Estimated by a model fitted to DFT

* InGaZnO4 (P2/m), La on Ga's site next to Si on Ga's site, an ordered alloy: ML-HSE06 E_b (E_F at midgap, positive if bound) 0.24 eV
* 4H-SiC, substitutional Pt on the Si site complexed with Cl in an interstitial position (Pt_Si–Cl_i): estimated HSE06 E_b (E_F at the CBM, positive if bound) 1.04 eV
* alpha-GaN, substitutional Y on the Ga site complexed with a N-site vacancy (Y_Ga–V_N): ML-predicted HSE06 E_b (neutral defects, positive if bound) 0.85 eV
* polar orthorhombic HfO2 (#29), substitutional Si on the Hf site complexed with interstitial Hf (Si_Hf–Hf_i): surrogate HSE06 E_b (neutral defects, positive if bound) 2.36 eV
* alpha-Al2O3 (R-3c), Sn on Al's site next to Zr on Al's site: surrogate HSE06 E_b (Sn_Al (q = +1) + Zr_Al (q = +1) -> (Sn_Al-Zr_Al) (q = +2), positive if bound) -0.39 eV
* 2H-WSe2 (#194), substitutional Ag on the W site complexed with substitutional Te on the Se site (Ag_W–Te_Se): ML-estimated HSE06 E_b (Ag_W (q = +1) + Te_Se (q = 0) -> (Ag_W-Te_Se) (q = +1), positive if bound) 0.23 eV
* zinc-blende ZnSe (#216), substitutional S on the Se site complexed with a Zn-site vacancy (S_Se–V_Zn): ML-estimated HSE06 E_b (S_Se (q = 0) + V_Zn (q = -1) -> (S_Se-V_Zn) (q = -1), positive if bound) 0.25 eV
* ordered Hf0.5Zr0.5O2 (#7), substitutional Be on the Hf site complexed with an O-site vacancy (Be_Hf–V_O), ordered alloy phase: ML-predicted HSE06 E_b (Be_Hf (q = -2) + V_O (q = +2) -> (Be_Hf-V_O) (q = 0), positive if bound) 1.99 eV
* rutile TiO2 (P42/mnm), Si on Ti's site next to Zr on Ti's site: surrogate HSE06 E_b (Si_Ti (q = +1) + Zr_Ti (q = 0) -> (Si_Ti-Zr_Ti) (q = +1), positive if bound) 0 eV
* alpha-quartz SiO2 (P3221), O on Si's site next to Zr on Si's site: ML-HSE06 E_b (E_F at the CBM, positive if bound) 1.27 eV
* zinc-blende GaAs, substitutional Be on the Ga site complexed with substitutional Ti on the Ga site (Be_Ga–Ti_Ga): ML-predicted HSE06 E_b (neutral defects, positive if bound) 0.96 eV
* bixbyite Y2O3, substitutional Lu on the Y site complexed with substitutional Zn on the Y site (Lu_Y–Zn_Y): surrogate HSE06 E_b (Lu_Y (q = 0) + Zn_Y (q = +1) -> (Lu_Y-Zn_Y) (q = +1), positive if bound) 0.24 eV
* monoclinic ZrO2 (#14), Zr-site vacancy complexed with F in an interstitial position (V_Zr–F_i): surrogate HSE06 E_b (V_Zr (q = -4) + F_i (q = -1) -> (V_Zr-F_i) (q = -5), positive if bound) 0.09 eV
* wurtzite BeO, substitutional Hf on the Be site complexed with substitutional Sr on the Be site (Hf_Be–Sr_Be): ML-HSE06 E_b (Hf_Be (q = +2) + Sr_Be (q = 0) -> (Hf_Be-Sr_Be) (q = +2), positive if bound) 0.3 eV
* rutile SnO2 (#136), substitutional As on the O site complexed with substitutional Li on the Sn site (As_O–Li_Sn): ML-estimated HSE06 E_b (E_F at the VBM, positive if bound) 5.9 eV
* beta-Si3N4, substitutional Zr on the Si site complexed with Fe in an interstitial position (Zr_Si–Fe_i): ML-HSE06 E_b (Zr_Si (q = 0) + Fe_i (q = +2) -> (Zr_Si-Fe_i) (q = +2), positive if bound) 0.51 eV
* Si-I, O on a lattice site complexed with N in an interstitial position (O_Si–N_i): ML-HSE06 E_b (E_F at midgap, positive if bound) 2.46 eV
* zincite (ZnO), substitutional Ga on the Zn site complexed with interstitial Zn (Ga_Zn–Zn_i): surrogate HSE06 E_b (E_F at the CBM, positive if bound) -0.55 eV
* rhombohedral LaAlO3 (R-3c), Sc on La's site next to a vacancy of La: surrogate HSE06 E_b (neutral defects, positive if bound) 0.39 eV
* 2H-MoS2 (P63/mmc), Al on Mo's site next to a vacancy of S: ML-HSE06 E_b (neutral defects, positive if bound) 0.59 eV
* zinc-blende Si0.5Ge0.5 (#216), substitutional H on the Si site complexed with substitutional Pd on the Ge site (H_Si–Pd_Ge), ordered alloy phase: estimated HSE06 E_b (H_Si (q = -1) + Pd_Ge (q = +1) -> (H_Si-Pd_Ge) (q = 0), positive if bound) 1.62 eV
* tungstenite (WS2) (#194), substitutional Cd on the W site complexed with substitutional Mn on the W site (Cd_W–Mn_W): ML-predicted HSE06 E_b (Cd_W (q = -1) + Mn_W (q = 0) -> (Cd_W-Mn_W) (q = -1), positive if bound) 0.92 eV
* wurtzite AlN (#186), substitutional Ge on the Al site complexed with substitutional W on the Al site (Ge_Al–W_Al): estimated HSE06 E_b (neutral defects, positive if bound) 1.1 eV
* α-SnO (#129), substitutional Be on the Sn site complexed with H in an interstitial position (Be_Sn–H_i): surrogate HSE06 E_b (neutral defects, positive if bound) 0.91 eV
* zinc-blende InP (#216), interstitial P complexed with vanadium in an interstitial position: ML-estimated HSE06 E_b (E_F at the VBM, positive if bound) -0.37 eV
* Si2N2O (Cmc21), La on Si's site next to N on O's site: ML-predicted HSE06 E_b (La_Si (q = +1) + N_O (q = +1) -> (La_Si-N_O) (q = +2), positive if bound) 2.04 eV
* CuAu-I ordered In0.5Ga0.5As, substitutional Li on the In site complexed with a Ga-site vacancy (Li_In–V_Ga), ordered alloy phase: ML-HSE06 E_b (E_F at the VBM, positive if bound) 0.92 eV
* h-BN, substitutional Cl on the N site complexed with substitutional Li on the B site (Cl_N–Li_B): ML-predicted HSE06 E_b (neutral defects, positive if bound) 7.77 eV
* alpha-quartz GeO2 (#152), substitutional C on the Ge site complexed with substitutional Ti on the Ge site (C_Ge–Ti_Ge): ML-estimated HSE06 E_b (neutral defects, positive if bound) 0.22 eV
* cubic Sc2O3, substitutional In on the Sc site complexed with interstitial O (In_Sc–O_i): surrogate HSE06 E_b (In_Sc (q = 0) + O_i (q = 0) -> (In_Sc-O_i) (q = 0), positive if bound) -0.09 eV
* beta-Ga2O3 (#12), substitutional Cl on the O site complexed with Fe in an interstitial position (Cl_O–Fe_i): ML-HSE06 E_b (E_F at midgap, positive if bound) -0.53 eV
* hexagonal La2O3 (P-3m1), Mg on La's site next to Y on La's site: ML-estimated HSE06 E_b (neutral defects, positive if bound) 0.14 eV